Surrogate-model predictions

- 3C-SiC (space group F-43m), N on Si's site next to Re on C's site: surrogate HSE06 association energy for (N_Si–Re_C)••• from N_Si• + Re_C•• (positive means attraction) 0.72 eV
- θ-Al2O3 (space group C2/m), Lu on Al's site next to Mg on Al's site: ML-predicted HSE06 association energy for (Lu_Al–Mg_Al)• from Lu_Al• + Mg_Al× (positive means attraction) 0.36 eV
- polar orthorhombic HfO2 (space group Pca21), (Hf_i–Al_Hf) defect complex: estimated HSE06 association energy for neutral defects (positive means attraction) 4.81 eV
- c-In2O3, (Ta_In–P_In) defect complex: ML-predicted HSE06 association energy for (P_In–Ta_In)•••• from P_In•• + Ta_In•• (positive means attraction) -0.58 eV
- wurtzite GaN (space group P63mc), C on N's site next to Cl on N's site: ML-HSE06 association energy for (C_N–Cl_N)• from C_N′ + Cl_N•• (positive means attraction) 1 eV
- monoclinic ZrO2 (space group P21/c), (W_Zr–Cl_O) defect complex: surrogate HSE06 association energy for (Cl_O–W_Zr)′ from Cl_O× + W_Zr′ (positive means attraction) 0.91 eV